A fitted model's guesses (not simulated directly)

When ZnSn5(PO4)6 (R3) is calculated with ML-r2SCAN, the electronic permittivity by r2SCAN is 3.1.
When ScAl3N4 (Pmn21) is calculated with ML-r2SCAN, the electronic permittivity by r2SCAN is 4.9.
When Li6VBr8 (Fm-3m) is calculated with ML-r²SCAN+U and HSE06, the electronic permittivity is 3.2.
We ran ML-HSE06 on Eu(TeO4)(OH) (No. 14) and found that its electronic permittivity is 3.5.
When Na4Ag4MoWO8 (No. 2) is calculated with ML-HSE06, on the structure from r²SCAN, the electronic permittivity in HSE06 is 5.6.
We ran ML-HSE06 on Ca2YVNiF12 (Pna21) and found that its electronic permittivity is 2.2.
We ran ML-r2SCAN on La2Hf2Sc2GeSe2O10 (No. 2) and found that its electronic permittivity by r2SCAN is 5.1.
We ran ML-r2SCAN on Sc3AgSnO7 (Cm) and found that its electronic permittivity is 4.3.
We ran ML-r2SCAN on Li2CdSn3PbS7 (No. 31) and found that its electronic permittivity by r2SCAN is 9.
We ran ML-r2SCAN on Tl3Ca2I2Cl5 (I4/mmm) and found that its electronic permittivity by r2SCAN is 3.7.
We ran ML-HSE06 on Np4PdAu7S24 (No. 43) and found that its electronic permittivity is 7.5.
We ran ML-HSE06 on Cd3SrTa2O9 (No. 176) and found that its electronic permittivity is 3.8.